Estimated by a model fitted to DFT

Task: estimate the ML-predicted HSE06 hybrid DFT result for Be on Si's site next to Nb on Si's site in β-Si3N4 (P63/m) (remark: shallow levels aren't counted).
Answer: triple acceptor level (−2/−3) below Ec 0.38 eV